Calculated results with some random noise added

Calculations on the S_O-Sn_Hf pair in monoclinic HfO2 with approximate HSE06 (remark: a level of S_O–Sn_Hf may be missing) yield a E(0/-2) − E_VBM of 4.55 eV.